Compound; Space group; Theory; Remark; Result
AgHf2Te2; I4/mmm; ML-r2SCAN+rVV10; -; rigidity modulus 32.5 GPa
TbFe₆Zn₆; No. 71; ML-r2SCAN; -; bulk modulus B0 114 GPa
Sr₂ScZrTe₄; No. 10; ML-HSE06; -; predicted VBM–CBM gap 0.00 eV
Cd₃Sb/a-SiO₂ interface; -; ML-r2SCAN; a learned potential made the glass; unrelaxed W_sep 0.13 J m-2